According to ML-DFT-r2SCAN, Ta2Ag2GeS7 in P4122 has an average electron effective mass of 0.8 mₑ. According to ML-r2SCAN+rVV10, Cs2PdCl2O4 in I4/mmm has an average electron effective mass of 1.4 mₑ. At the ML-DFT-r2SCAN level, RbTaN2 in I-42d shows an average electron effective mass of 0.6 mₑ. According to ML-r2SCAN+U, CaCu3Cr2Np2O12 in C2/c has an average electron effective mass of 5 mₑ. According to ML-DFT-r2SCAN, strontium orthoborate in C2/m has an average electron effective mass of 0.5 mₑ. At the ML-r2SCAN+rVV10 level, ZrTi2Sn3S9 in P-1 shows an average electron effective mass of 1.3 mₑ. At the ML-r2SCAN+rVV10 level, PaFeSb in F-43m shows an average electron effective mass of 1.2 mₑ. At the ML-DFT-r2SCAN level, RbAgZrO3 in C2/c shows an average electron effective mass of 0.8 mₑ. According to ML-r2SCAN+rVV10, B12H9NTe3S2 in P-1 has an average electron effective mass of 2.0 mₑ. According to ML-DFT-r2SCAN, Ni2(CN2)Br2 in C2/m has an average electron effective mass of 4 mₑ. At the ML-DFT-r2SCAN level, BaCa2V2O8 in R-3 shows an average electron effective mass of 6 mₑ. At the ML-DFT-r2SCAN level, Rb3Y3TeS8 in R-3m shows an average electron effective mass of 0.6 mₑ. According to ML-r2SCAN+rVV10, Sr6AsP2Cl3 in P222_1 has an average electron effective mass of 0.5 mₑ. According to ML-r2SCAN+rVV10, K3Sc2SbO6 in C2/m has an average electron effective mass of 1.5 mₑ. According to ML-r2SCAN+rVV10, K6YbBr8 in P1 has an average electron effective mass of 0.4 mₑ. According to ML-DFT-r2SCAN, NpV2PO10 in P63mc has an average electron effective mass of 14 mₑ.